compound  space group  theory  remark  predicted band gap [eV]
Ti2PdC  R-3m, rhombohedral  ML-r²SCAN  -  0.0
Ba6Tb6Nb3In4Si11  C2  ML-r²SCAN  4f levels left out  0.0
Li3CaMn4Zn9Sn6  P4mm  ML-r²SCAN  -  0.0
GeIn4  Imma, orthorhombic  ML-r²SCAN  -  0.0
RbSnGeSiP3  P2/m, monoclinic  ML-r2SCAN+rVV10  -  1.3
InNi4Bi  Cmmm  ML-r²SCAN  -  0.0
GdMnAs2  P4/nmm, tetragonal  ML-r²SCAN  -  0.0
CaIn4Co3Te3P4Se2  P-6m2, hexagonal  ML-PBEsol  -  0.0